These calculated values have been blurred a little, so none is exact.

Density functional theory with approximate HSE06 puts the (+2/+1) charge transition level below the CBM for the Pt_Si–Liᵢ center in Si-I (remark: at or just beyond a band edge in HSE06) at 1.1 eV.
If approximate HSE06 is used for F on O's site next to a vacancy of O in α-Al2O3 (R-3c), the resulting (+3/+2) charge transition level below the CBM is 5.15 eV.
Property: (0/-1) charge transition level below the CBM; system: the N_B–Hᵢ center in h-BN (P6₃/mmc) (remark: the host may rearrange around N_B–H_i(-1)); approximate HSE06 value: 1.50 eV.
The entry for a V_P center in zinc-blende InP (F4̄3m) records the approximate HSE06 (+1/-1) charge transition level below the CBM as -0.03 eV.
